Q: What does ML-r2SCAN give for La2Mg2AlIn3Ru (space group P21)?
A: The elastic modulus c13 is 40 GPa.

Task: estimate the ML-r2SCAN result for Ti3Fe4Sn (space group R-3m).
Answer: R at λ = 650 nm 50 %

Q: What does ML-r2SCAN give for CdMn3SrK3As8O28 (space group No. 2)?
A: The gap to the next-higher conduction band in the same spin channel is 0.2 eV.

Task: estimate the ML-r2SCAN result for Hf2TaCo8P2Os3 (space group No. 216).
Answer: logarithmic derivative of the magnetic moment with respect to volume 1.9

Q: What does ML-r2SCAN give for Co3As2Te5 (space group No. 217)?
A: The hole polaron effective mass is 0.7 m0.

Task: estimate the ML-r2SCAN+rVV10 result for 53.9MgO-19.8Al2O3-26.3TiO2 glass (mol%) (remark: a learned potential made the glass).
Answer: mean number of nearest neighbours around a cation 4.9

Task: estimate the ML-r2SCAN+rVV10 with HSE06 band edges result for hexagonal MoTe2(0001) with a LaTaO4(001) overlayer.
Answer: CBM of the film relative to the substrate 1.9 eV

Q: What does ML-r2SCAN+rVV10 give for AgRbTeBr6 (space group No. 149)?
A: The me* along c is 1.9 m0.

Task: estimate the ML-r2SCAN result for ZnLaGa3S7 (space group P21).
Answer: hydrostatic piezoelectric strain coefficient (magnitude) 3.0 pC/N

Task: estimate the ML-r2SCAN result for Mg11CrSbP4 (space group I4/m).
Answer: minimum unscreened plasma frequency 1.2 eV

Q: What does ML-r2SCAN+rVV10 give for Cd(0001) grown on CuAl2(110)?
A: The shortest distance across the interface is 2.7 angstrom.

Q: What does ML-r2SCAN give for Sr2Mo3Al9 (space group Cmcm)?
A: The cohesive energy per atom is 4.0 eV per atom.